# Values estimated by a neural network (not simulated directly)

With ML-DFT-r2SCAN, we obtain for K3 Na1 O6 Te2 [P-3, #147] an estimated bandgap energy of 3.89 eV.
With ML-DFT-r2SCAN, we obtain for Cu30 Ga7 Hg14 Ni1 Te7 [C222, #21] an estimated bandgap energy of 0.00 eV.
Calculations on Fe1 Mo15 N31 Ti1 [P1, #1] with ML-DFT-r2SCAN yield an estimated bandgap energy of 0.00 eV.
With ML-DFT-r2SCAN, we obtain for BaCu9Al4 [Ima2] an estimated bandgap energy of 0.00 eV.